Estimates, from a fitted model

Each compound, then its ML-estimated E_g [electron-volts]
SnNiAg2Se4: 0.85
ZnAg2GeS4: 2.54
MgEu2O4: 3.41
CdIn0.1Ga3.9As4S: 1.42
WCuSe3S: 1.15
FeMg3S4Cl: 1.89
Cd3CrSe2O10: 3.01
ZnAlPSe: 2.76
Al0.05Ga0.95BiCl6: 3.43
CaGa2SiO6: 5.79
BiOBr0.68I0.32: 1.96
ordered AlSb0.75As0.25: 1.58
ErBr3O9: 5.08
potassium thioarsenate (K3AsS4): 3.07
Rb2H12C3S3N6Cl2: 4.57
SnSb0.67Bi1.33Te4: 0.22